ML-r2SCAN gives FeAl3Ge2 [Pbcn] an αV/3 at 300 K of 12.4 ppm/K. ML-r²SCAN+rVV10 gives AgHg2BS4 [Pmn21] an αV/3 at 300 K of 7.5 ppm/K. ML-r²SCAN, quasi-harmonic to first order gives C16H17IN2O3 [P-1] a r²SCAN orientation-averaged coefficient of linear thermal expansion at 300 K of 22.2 ppm/K. ML-r²SCAN, quasi-harmonic to first order predicts that YB2C16 [Cm] has a r²SCAN orientation-averaged coefficient of linear thermal expansion at 300 K of 3.2 ppm/K. ML-r²SCAN, quasi-harmonic to first order predicts that Th3Mg12Rh4 [P1] has a r²SCAN orientation-averaged coefficient of linear thermal expansion at 300 K of 13.6 ppm/K. ML-r²SCAN, quasi-harmonic to first order gives Sb2O2S [P21/m] a r²SCAN orientation-averaged coefficient of linear thermal expansion at 300 K of 18.9 ppm/K. ML-r²SCAN, quasi-harmonic to first order predicts that CaCu3NiC [Pmma] has a r²SCAN orientation-averaged coefficient of linear thermal expansion at 300 K of 12.8 ppm/K. ML-r²SCAN, quasi-harmonic to first order gives Be7Ge2O11 [P3] a r²SCAN orientation-averaged coefficient of linear thermal expansion at 300 K of 4.0 ppm/K. ML-r2SCAN gives BiMgVO5 [P21/c] an αV/3 at 300 K of 8.8 ppm/K. ML-r2SCAN predicts that scandium monogermanide (ScGe) [Cmcm] has an αV/3 at 300 K of 11.2 ppm/K. ML-r²SCAN+rVV10, quasi-harmonic to first order gives Mg2InAlTe4 [I41md] a r²SCAN orientation-averaged coefficient of linear thermal expansion at 300 K of 10.6 ppm/K. ML-r2SCAN predicts that Lu3Ti3Fe3Si3B7 [P-4m2] has an αV/3 at 300 K of 7.1 ppm/K.